Estimated by a model fitted to DFT

When Na2O(110) on ZnSe(110) is calculated with ML-estimated r2SCAN+rVV10, the interfacial work of separation is 1.34 J/m². When Rh(111) deposited on HfC(001) is calculated with ML-estimated r2SCAN+rVV10 (remark: this method has passed no lab check, and failed one on pairs that react), the interfacial work of separation is 3.8 J/m². When Pm-3m Ca3SnO(110) on I4/mmm Ba2HfS4(001) is calculated with ML-estimated r2SCAN+rVV10, the interfacial work of separation is 0.69 J/m². When Y2C3(110) on VFeSb(110) is calculated with ML-estimated r2SCAN+rVV10 (remark: this method failed a lab check: work of separation), the interfacial work of separation is 2.84 J/m².